Neural-network predictions for possibly hypothetical materials

Compound; Space group; Method; Remark; Result
GaSb/Al0.3125Ga0.6875As0.375Sb0.625 on InP(001); -; ML-HSE06+SOC; this method failed a lab check; electron barrier from the first layer into the second -0.06 eV
Zn2Ga5Mg4; No. 2; ML-DFT (r2SCAN); -; shear modulus 17.6 GPa
a-SiO2/(Ga,Ra)Ox/a-HfO2 (Ga:Ra = 75:25 in the interlayer); -; ML-DFT (r2SCAN); "a learned potential made the glass; this method failed a lab check; the HfO2 is largely crystalline"; threshold shift -0.373 V
LaSc(BO3)2; No. 148; ML-hybrid DFT (HSE06); -; estimated band gap 6.52 eV
Pt(100) (Fm-3m)/BeO(10-10) (P6_3mc) interface; -; ML-r2SCAN+rVV10 with HSE06 band edges; this method failed a lab check; electron barrier 5.58 eV
1L-PtTe2 contacted by PdBi2; -; ML-r2SCAN+rVV10 with HSE06 band edges; this method failed a lab check; electron barrier 0.54 eV
C7H10N2; P21/c; ML-r2SCAN+rVV10; -; hole mass 5.3 m_e
CdPt deposited on a-ZrO2; -; ML-DFT (r2SCAN); "a learned potential made the glass; this method failed a lab check"; effective work function 4.28 eV